{"compound": "Sr2GeAs2", "space_group": "Ibam, #72", "method": "ML-r2SCAN+rVV10", "stiffness coefficient c13 [GPa]": 28}
{"compound": "LaScGePd3Ru", "space_group": "Amm2, #38", "method": "ML-r²SCAN", "position of the lowest plasmon resonance [eV]": 12.2}
{"compound": "Zr5Pb3Ge", "space_group": "P63/mcm, #193", "method": "ML-r²SCAN", "reflectance at 550 nm [%]": 49.2}
{"compound": "Er2IrSi3", "space_group": "P63/mmc", "system": "neutral Er vacancy, Er-rich", "method": "ML-r²SCAN", "formation energy without structural relaxation [eV]": 4.53}
{"compound": "Hf2ScAlFe15", "space_group": "R-3m, #166", "method": "ML-r²SCAN", "product of bulk resistivity and mean free path (ρ0λ) along the optimal axis [×10⁻¹⁶ Ω m²]": 17.6}
{"compound": "PtRuZn6", "space_group": "C2/m, #12", "method": "ML-r²SCAN", "interband imaginary permittivity ε″ at 2 eV": 20.9}
{"compound": "SrCa5Mn4Cu2O16", "space_group": "Pmn21, #31", "method": "ML-r2SCAN+U", "slope of ln(magnetic moment) vs. ln(volume)": 0.42}
{"compound": "BeTi(VO4)2", "space_group": "P1", "method": "ML-r2SCAN+U", "mean sound speed [km/s]": 4.11}
{"compound": "Sc4Sb2AsTe", "space_group": "P2/m", "method": "ML-r2SCAN+rVV10", "interband imaginary permittivity ε″ at 5 eV": 8.29}
{"compound": "CrCoORh", "space_group": "Pmmm, #47", "method": "ML-r²SCAN", "degree of spin polarisation at the Fermi energy [%]": 22}
{"compound": "Pb5H3N3OSe", "space_group": "C2/c, #15", "method": "ML-r2SCAN+SOC", "spin-splitting parameter α of the conduction band [eV Å]": 0.0000}
{"compound": "CsAuTlZn3", "space_group": "Cmcm, #63", "method": "ML-r2SCAN+rVV10", "atomisation energy per atom [eV/atom]": 2.08}